Estimated by a model fitted to DFT

ML-estimated r²SCAN+rVV10 gives yttrium disilicide (11-20) (P6/mmm)/palladium(111) (Fm-3m) a work of separation W_sep of 3.9 J/m2.
ML-estimated r²SCAN+rVV10 gives titanium hydride (101) (I4/mmm)/TmAu(110) (Pm-3m) a work of separation W_sep of 1.94 J/m2.
ML-estimated r²SCAN+rVV10 gives ditantalum nitride (0001) (P-31m)/nickel disilicide (111) (Fm-3m) a work of separation W_sep of 4.14 J/m2.
ML-estimated r²SCAN+rVV10 gives R-3m PtTe(0001) on I4/mcm Nb5Ge3(110) a work of separation W_sep of 1.99 J/m2.
ML-estimated r²SCAN+rVV10 predicts that tantalum nitride (100) (Fm-3m)/lithium nitride (11-20) (P6/mmm) (remark: this method failed a lab check: work of separation) has a work of separation W_sep of 2.37 J/m2.
ML-estimated r²SCAN+rVV10 gives NdZn(110) (Pm-3m)/AlGaN2(010) (Pmc21) [wurtzite (10-10)] (remark: this method failed a lab check: work of separation) a work of separation W_sep of 2.3 J/m2.
ML-estimated r²SCAN+rVV10 gives Ba2Nb5O9(001) (P4/mmm)/NbIr(101) (P4/mmm) a work of separation W_sep of 2.26 J/m2.
ML-estimated r²SCAN+rVV10 gives lithium zinc phosphide (110) (F-43m)/sodium lutetium sulfide (10-14) (R-3m) a work of separation W_sep of 0.8 J/m2.
ML-estimated r²SCAN+rVV10 gives P63/m Nb3Se4(10-10) on R-3c GaF3(10-14) (remark: this method failed a lab check: work of separation) a work of separation W_sep of 1.21 J/m2.
ML-estimated r²SCAN+rVV10 gives nickel(100) (Fm-3m)/tantalum nitride (10-11) (P-62m) a work of separation W_sep of 3.68 J/m2.
ML-estimated r²SCAN+rVV10 gives Pm-3m Ti3AlC(111) on Pm-3m ScPt3(111) a work of separation W_sep of 5.16 J/m2.
ML-estimated r²SCAN+rVV10 gives molybdenum disilicide (001) (I4/mmm)/TiRe(100) (Pm-3m) a work of separation W_sep of 6.93 J/m2.